Within ML-r2SCAN+rVV10, Cu₂GePAu₂Se₆ (space group R-3, rhombohedral) is found to have a Poisson ratio of 0.35.

SrPd₅P₃ (space group Cmcm, orthorhombic) was studied in ML-DFT-r2SCAN, where its Poisson ratio equals 0.36.

Within ML-DFT-r2SCAN, LaNi₃B₂ (space group P6/mmm, hexagonal) is found to have a Poisson ratio of 0.34.

Within ML-DFT-r2SCAN, Ba₂FeLi₂ (space group C2/m, monoclinic) is found to have a Poisson ratio of 0.29.

Within ML-DFT-r2SCAN, Ca₂GaSi (space group P2₁/m, monoclinic) is found to have a Poisson ratio of 0.19.

Within ML-DFT-r2SCAN, La8NiSn17Pd4 (space group P4mm) is found to have a Poisson ratio of 0.29.

C₃H₁₀Sc₃ClO₃Pb (space group C2, monoclinic) was studied in ML-r2SCAN+rVV10, where its Poisson ratio equals 0.29.

Cs₂Zr₂Cr₈BO₂₄ (space group P-3m1, trigonal) was studied in ML-r2SCAN+U, where its Poisson ratio equals 0.25.

TmMgS₂ (space group Fd-3m, cubic) was studied in ML-DFT-r2SCAN, where its Poisson ratio equals 0.26.

Na3(H2SO4)(HSO4)3 (space group P1) was studied in ML-DFT-r2SCAN, where its Poisson ratio equals 0.27.

CaScTiMnO₆ (space group P-1, triclinic) was studied in ML-r2SCAN+U, where its Poisson ratio equals 0.29.

Within ML-DFT-r2SCAN, Gd₂LuMg₂Si₃O₁₁N (space group I-4, tetragonal) is found to have a Poisson ratio of 0.28.

ClRuO₄ (space group P2/m, monoclinic) was studied in ML-DFT-r2SCAN, where its Poisson ratio equals 0.23.

Within ML-DFT-r2SCAN, ScPdAuAl (space group P4mm) is found to have a Poisson ratio of 0.38.

SrLiBa3 (space group Cmcm) was studied in ML-DFT-r2SCAN, where its Poisson ratio equals 0.25.

Ag₂TlF₅ (space group Pbam, orthorhombic) was studied in ML-r2SCAN+U+rVV10, where its Poisson ratio equals 0.40.